# Approximate values from a learned model (not calculations)

[ML-r²SCAN with HSE06 band edges] 3C-SiC(110)–Ru interface (remark: this method failed a lab check): n-type Schottky barrier = 0.66 eV